Source of all values: a machine-learned model estimating the named method's output, not calculations or measurements. Some random noise has been added.

ML-predicted HSE06 puts the E<sub>b</sub> for neutral defects (> 0 is attractive) for the (Sn<sub>Ga</sub> + Sc<sub>i</sub>) complex in CuAu-type InGaAs<sub>2</sub> (an ordered alloy) at about 0.0 eV.
ML-predicted r²SCAN+rVV10 predicts the relaxed film-substrate work of separation for the Ag(001)/Ta-terminated Ta₂AlC(0001) boundary decorated with 2.0e14 atoms/cm² of Si (remark: this method has passed no lab check, and failed one on pairs that react) to be 2.92 J/m².
The ML-predicted HSE06 number for the pairing energy (> 0 is attractive) for neutral defects of Ca on Ge's site next to vanadium on Ge's site in diamond-cubic Ge (Fd-3m) is 2.53 eV.
If ML-predicted r2SCAN is used for an extra Hf atom between lattice sites placed at the ScNiSi-on-Si(001) interface (remark: an idealized interface), the resulting dopant segregation energy is -1.6 eV.
We report the ML-predicted r2SCAN interfacial dopant segregation energy for a substitutional C atom at the boundary between Ge(001) and a film of LaSi₂ (remark: an idealized interface) as -1.59 eV.
The relaxed separation work for a layer of Ce(001) on a substrate of Zr-terminated ZrB₂(0001) with a sheet density of 4.8e14 Mn atoms per cm² sandwiched between them (remark: not checked against measurements), according to ML-predicted r2SCAN, is about 2.95 J/m².
The bulk-to-interface segregation energy for a single B atom replacing Si sitting between the NbB (relaxed from COD 1511254) film and the Si(111) surface (remark: an idealized interface), according to ML-predicted r2SCAN, is -1.51 eV.
Based on ML-predicted r2SCAN, the bulk-to-interface transfer energy (dopant energy at the best interface site minus that in the semiconductor) for the RhSn₂/Si(111) heterointerface hosting the Co interstitial (remark: an idealized interface) is estimated at -1.7 eV.
Checked the ML-predicted r2SCAN segregation energy (minimum dopant energy over interface sites minus its energy within the semiconductor) for VPt₃ on SiGe(001) with the S-on-Si substitution at the interface (remark: an idealized interface) and got about -2.6 eV.
Checked the ML-predicted HSE06 binding energy of the complex for neutral pair from neutral constituents (positive means attraction) for H(Si)–Ru(i) in zinc blende Si0.5Ge0.5 (F-43m, long-range-ordered alloy) and got 2.2 eV.
For the Ag(001)-on-MgF₂(110) interface carrying 1.1e15 F atoms per square centimetre (remark: not checked against measurements), the interfacial work of separation (both surfaces relaxed, impurity retained by the one that binds it more strongly) at the ML-predicted r2SCAN level of theory is 1.0 J/m².
Using ML-predicted HSE06, we find that the complex binding energy for neutral pair from neutral constituents (positive if bound) for Fe on Ga's site next to Te on O's site in β-Ga2O3 (C2/m) is 0.3 eV.
